Machine-learning estimates, not calculations

ML-estimated r²SCAN+rVV10 gives Fd-3m ZrW2(100) on Fd-3m TiW(111) [bcc (111)] a work of separation of 5.3 J/m².
ML-estimated r²SCAN+rVV10 predicts that the hexagonal NbAu2(10-10)/rutile iridium oxide (100) interface has a work of separation of 5.56 J/m².
ML-estimated r²SCAN+rVV10 predicts that the tetragonal Ga2AsP(100) [zincblende (110)]/Th3P4-type Th3Sb4(110) interface has a work of separation of 1.14 J/m².
ML-estimated r²SCAN+rVV10 gives Pm-3m Ti3AlN(100) on Cmcm V2B3(010) a work of separation of 6.16 J/m².
ML-estimated r²SCAN+rVV10 gives Pnma PtSi(101) on Fm-3m Au(110) a work of separation of 2.65 J/m².
ML-estimated r²SCAN+rVV10 gives the orthorhombic chromium sulfide bromide (001)/orthorhombic lanthanum yttrium oxide (001) interface a work of separation of 0.34 J/m².
ML-estimated r²SCAN+rVV10 predicts that the cubic niobium monoxide (100)/hexagonal LaZn5(10-10) interface has a work of separation of 2.69 J/m².
ML-estimated r²SCAN+rVV10 predicts that the orthorhombic lanthanum yttrium oxide (100)/tetragonal lead titanate (100) interface has a work of separation of 1.89 J/m².
ML-estimated r²SCAN+rVV10 predicts that the Pu2C3-type yttrium sesquicarbide (100)/orthorhombic barium hydride (100) interface (remark: this method failed a lab check: work of separation) has a work of separation of 1.36 J/m².
ML-estimated r²SCAN+rVV10 predicts that the pyrochlore bismuth iridate (100)/cubic lanthanum aluminate (100) interface (remark: this method failed a lab check: work of separation) has a work of separation of 1.42 J/m².
ML-estimated r²SCAN+rVV10 predicts that the AgMg(110)/V-terminated vanadium diboride (0001) interface (remark: this method has passed no lab check, and failed one on pairs that react) has a work of separation of 3.23 J/m².
ML-estimated r²SCAN+rVV10 gives Pnma FeB(110) on Fm-3m Li2Se(110) (remark: this method failed a lab check: work of separation) a work of separation of 1.13 J/m².
ML-estimated r²SCAN+rVV10 predicts that the hexagonal LiPd(10-10)/orthorhombic zirconium pentatelluride (010) interface has a work of separation of 1.4 J/m².
ML-estimated r²SCAN+rVV10 gives Pnma NiSi(001) on Fm-3m Al(111) a work of separation of 2.29 J/m².
ML-estimated r²SCAN+rVV10 predicts that the trigonal zirconium ditelluride (0001)/orthorhombic Pt2Ge3(201) interface has a work of separation of 0.61 J/m².
ML-estimated r²SCAN+rVV10 predicts that the cubic cobalt disilicide (111)/tetragonal calcium molybdate (101) interface (remark: this method failed a lab check: work of separation) has a work of separation of 0.82 J/m².